Estimates for ideal, clean interfaces

Compound & Method & Remark & Work of separation [J/m²] \\
\hline
P63/mmc Ti2GaN(0001) on R-3c Al6Ge5(10-11) & ML-estimated r²SCAN+rVV10 & this method failed a lab check: work of separation & 3.8 \\
Pnnm PtGe$_2$(110)/Cmcm CaPtO$_3$(110) & ML-estimated r²SCAN+rVV10 & this method failed a lab check: work of separation & 2.45 \\